Surrogate-model predictions

## ScPt(110) on top of PdCu$_3$(110)
ML-estimated r2SCAN+rVV10 results
ideal work of separation: 3.2 J m⁻²

## Fm-3m LaH2(111) on Fm-3m YSe(100)
ML-estimated r2SCAN+rVV10 results
ideal work of separation: 0.91 J m⁻²

## Sb$_2$Te(0001) on top of YGa$_2$(11$\bar{2}$0)
ML-estimated r2SCAN+rVV10 results
ideal work of separation: 0.95 J m⁻²

## B-terminated aluminium diboride-type YB$_2$(0001) covered by Y(0001)
ML-estimated r2SCAN+rVV10 results
remark: this method has passed no lab check, and failed one on pairs that react
ideal work of separation: 5.33 J m⁻²

## TiB(001) on top of CaMg$_2$Sb$_2$(0001)
ML-estimated r2SCAN+rVV10 results
remark: this method failed a lab check: work of separation
ideal work of separation: 1.84 J m⁻²

## Pd$_3$Sn(110) on top of Si(100)
ML-estimated r2SCAN+rVV10 results
remark: this method failed a lab check: work of separation
ideal work of separation: 3.56 J m⁻²

## Ti$_3$Ge(110) on top of Rh(110)
ML-estimated r2SCAN+rVV10 results
ideal work of separation: 5.17 J m⁻²

## MgTa$_2$O$_6$(100) on top of IrF$_3$(10$\bar{1}$1)
ML-estimated r2SCAN+rVV10 results
ideal work of separation: 1.26 J m⁻²

## Ni$_3$C(10$\bar{1}$4) on top of RuB$_2$(001)
ML-estimated r2SCAN+rVV10 results
ideal work of separation: 4.71 J m⁻²

## Pnma SrGd2O4(100) on F-43m BAs(111)B
ML-estimated r2SCAN+rVV10 results
ideal work of separation: 1.41 J m⁻²

## MoGe$_2$(001) on top of Ag$_3$Sn(100)
ML-estimated r2SCAN+rVV10 results
ideal work of separation: 2.2 J m⁻²

## scheelite-type LiYF$_4$(112) covered by Pb(001)
ML-estimated r2SCAN+rVV10 results
remark: this method failed a lab check: a work of adhesion's change between two substrates
ideal work of separation: 0.25 J m⁻²

## ScPt(111) on top of LuMg(111)
ML-estimated r2SCAN+rVV10 results
ideal work of separation: 3.54 J m⁻²

## Li$_3$As(10$\bar{1}$0) on top of Bi$_2$Te$_3$(0001)
ML-estimated r2SCAN+rVV10 results
ideal work of separation: 0.44 J m⁻²

## AuSn(0001) on top of Ru$_7$B$_3$(0001)
ML-estimated r2SCAN+rVV10 results
ideal work of separation: 3.36 J m⁻²

## PdGa(110) on top of TiSe(10$\bar{1}$0)
ML-estimated r2SCAN+rVV10 results
ideal work of separation: 1.5 J m⁻²

## tetragonal MoO$_2$(001) on top of ferroelectric orthorhombic ZrO$_2$(110)
ML-estimated r2SCAN+rVV10 results
remark: this method failed a lab check: work of separation
ideal work of separation: 2.41 J m⁻²

## Fm-3m LaTe(100) on Fm-3m NiO(100)
ML-estimated r2SCAN+rVV10 results
remark: this method failed a lab check: work of separation
ideal work of separation: 0.77 J m⁻²

## ZrTe$_2$(0001) on top of InTe(110)
ML-estimated r2SCAN+rVV10 results
ideal work of separation: 0.36 J m⁻²

## BaMoO$_3$(110) on top of RbBr(110)
ML-estimated r2SCAN+rVV10 results
remark: this method failed a lab check: work of separation
ideal work of separation: 0.66 J m⁻²

## Ta$_2$C(0001) on top of Ta$_2$O$_5$(100)
ML-estimated r2SCAN+rVV10 results
remark: this method failed a lab check: work of separation
ideal work of separation: 2.75 J m⁻²

## Tl2PtCl6(110) on a Pb2ZrTiO6(100) [perovskite (110)] substrate
ML-estimated r2SCAN+rVV10 results
ideal work of separation: 0.38 J m⁻²

## rock salt-type NbN(001) covered by W(110)
ML-estimated r2SCAN+rVV10 results
remark: this method has passed no lab check, and failed one on pairs that react
ideal work of separation: 3.45 J m⁻²

## Pmn21 Ag3AsS4(010) on P41212 TeO2(110)
ML-estimated r2SCAN+rVV10 results
ideal work of separation: 0.38 J m⁻²